README: all listed values are machine-learned estimates of what the stated method would give and should not be cited as calculations or measurements. Some random noise has been added.

Q: What is the ML-predicted HSE06 binding energy (positive if they attract) (between neutral defects) for a defect pair of a copper atom occupying a boron lattice site and a bismuth atom occupying a nitrogen lattice site in h-BN? A: 4.1 eV.
The value we adopt for the ML-predicted HSE06 neutral-state binding energy of the Ti adatom directly beside H at a site normally held by S in 1L MoS2 is 2.21 eV.
Turning to the Co interstitial next to the Cr interstitial (Co_i–Cr_i) in InGaZnO4 (IGZO) (P2/m, atomically ordered alloy), the ML-predicted HSE06 binding energy (positive if they attract) (between neutral defects) amounts to 0.6 eV.
In ML-predicted HSE06, the Eb (energy cost of separating the pair) for neutral pair from neutral constituents associated with a defect pair of a Te-for-O substitution and an interstitial Co atom (Te_O–Co_i) in zinc(II) oxide is 0.5 eV.
With the ML-predicted HSE06 functional, the binding energy of the complex (positive = bound) for neutral pair from neutral constituents for a vacancy of O next to Ag on Ga's site in β-Ga2O3 (C2/m) works out to about 4.66 eV.
For a system consisting of the cobalt–calcium complex (CoAl–CaAl) in alpha-aluminum(III) oxide, the ML-predicted HSE06 binding energy (positive if they attract) (between neutral defects) is 0.5 eV.
When Co on B's site next to interstitial W in cubic BAs (F-43m) is treated with ML-predicted HSE06, the binding energy (positive if they attract) (between neutral defects) is 1.53 eV.
Q: What is the ML-predicted HSE06 pairing energy (positive = bound) for neutral defects for a Ge_Be-Naᵢ pair in wurtzite BeO? A: 0.0 eV.
Turning to F on O's site next to interstitial H in theta-Al2O3 (C2/m), the ML-predicted HSE06 pair binding energy (neutral defects, > 0 is attractive) amounts to about 0.3 eV.
Q: What is the ML-predicted HSE06 binding energy (positive if they attract) (between neutral defects) for the complex formed by a tungsten vacancy and a tantalum atom occupying a tungsten lattice site in 2H-tungsten disulfide (P6$_{3}$/mmc, hexagonal)? A: 0.2 eV.
